Estimates, from a fitted model

# ML-estimated band gap E_g [electron volts]; ML-estimated thermal conductivity [W/(m K)]; ML-estimated Debye temperature θ_D [K]; ML-estimated volume per atom [Å³]
BaPrAgSe3, 2.1 0.93 209 27.7
Tl5Ag3Sb2S10, 1.6 0.436 152 25.1
HfGeSe4, 1.3 1.23 210 23.9
Zn0.7Mn0.3Te, 2.1 3.42 202 29.0
Li6O10W2Zn, 4.0 1.99 447 9.63
GaP0.6Sb0.4, 1.5 12.6 352 23.3
Cs2Cd0.42Hg5.58Se7, 1.2 0.364 128 30.9
GeLa6Se10, 1.8 0.80 241 26.5
AsPbS3, 1.9 0.78 188 23.8
K2NaSb0.95As0.05, 1.0 1.17 201 36.3
orthorhombic Li0.95Sr0.05AlB14 [No. 74], 1.7 22.1 1230 7.79
orthorhombic MnSSe [No. 61], 1.6 2.92 298 20.1
Cs2PbI2.7Cl3.3, 2.0 0.338 109 38.2
CsCuTe2, 0.67 1.53 137 34.9
Ca3Sb2Te0.4S6.6, 1.9 0.91 256 24.8
GaTa3.88Nb0.12Se8, 0.07 1.35 223 21.5
hexagonal Cd0.97Zn0.03S [No. 186], 2.5 8.7 218 24.9
O7Pt2Tl2, 1.3 8.3 310 12.12
Mn0.08Zn0.92GeN2, 2.9 20.1 574 11.59
BaBi0.8In0.2BS4, 2.2 0.68 206 24.4
orthorhombic Br2CsK [No. 63], 6.8 1.13 137 40.4
BaMgSe2, 3.2 1.40 232 28.7
AgSbO2, 2.6 1.34 208 16.15
In0.5Ga0.5SnAsS, 1.0 1.96 222 24.3